Surrogate-model predictions

Task: estimate the estimated r2SCAN+rVV10 result for Fm-3m Co2MnGa(100) on P6/mmm HfB2(11-20).
Answer: interface separation energy 4.9 J m-2

Task: estimate the estimated r2SCAN+rVV10 result for Mo2N (100) on ZrTe (11-20).
Answer: interface separation energy 2.1 J m-2

Q: What does estimated r2SCAN+rVV10 give for Zr (10-10) on Ag2O (100) (remark: this method failed a lab check: work of separation)?
A: The interface separation energy is 5.7 J m-2.

Q: What does estimated r2SCAN+rVV10 give for Ta3Al2C (100) on K2PtCl6 (100) (remark: this method failed a lab check: work of separation)?
A: The interface separation energy is 1.5 J m-2.

Task: estimate the estimated r2SCAN+rVV10 result for Ta5B6 (010) on HgCdTe2 (100) [zincblende (110)] (remark: this method failed a lab check: work of separation).
Answer: interface separation energy 1.2 J m-2

Q: What does estimated r2SCAN+rVV10 give for hexagonal C (0001) on Ru (10-11)?
A: The interface separation energy is 0.5 J m-2.

Q: What does estimated r2SCAN+rVV10 give for Ni3C (10-14) on BaS3 (001) (remark: this method failed a lab check: work of separation)?
A: The interface separation energy is 2.3 J m-2.

Task: estimate the estimated r2SCAN+rVV10 result for Cmce CoGe2(110) on I-42d CuGaSe2(101) (remark: this method failed a lab check: work of separation).
Answer: interface separation energy 1.4 J m-2

Task: estimate the estimated r2SCAN+rVV10 result for Fm-3m TbTe(100) on P-3m1 Ta2C(0001).
Answer: interface separation energy 2.1 J m-2

Task: estimate the estimated r2SCAN+rVV10 result for YGa2 (11-20) on FePt (001).
Answer: interface separation energy 3.7 J m-2

Task: estimate the estimated r2SCAN+rVV10 result for BiI3 (0001) on SrMg2N2 (0001).
Answer: interface separation energy 0.4 J m-2

Q: What does estimated r2SCAN+rVV10 give for RbGeI3 (100) on AcOCl (001)?
A: The interface separation energy is 0.3 J m-2.

Task: estimate the estimated r2SCAN+rVV10 result for Pt3Si (11-1) on SiO2 (101) (I-42d) (remark: this method failed a lab check: work of separation).
Answer: interface separation energy 2.3 J m-2

Q: What does estimated r2SCAN+rVV10 give for Os (10-11) on TlI (010) (remark: this method failed a lab check: work of separation)?
A: The interface separation energy is 1.1 J m-2.

Q: What does estimated r2SCAN+rVV10 give for SrF2 (110) on cubic CsPbBr3 (110)?
A: The interface separation energy is 0.4 J m-2.

Task: estimate the estimated r2SCAN+rVV10 result for Ir4Si5 (001) on Zn (0001).
Answer: interface separation energy 2.3 J m-2